Rough figures, taken from calculations and perturbed at random

We ran approximate HSE06 hybrid DFT on a native O interstitial paired with Si incorporated on the Al sublattice in corundum (alumina) and found that its association energy (Fermi level in the middle of the gap, positive = bound) is 0.65 eV.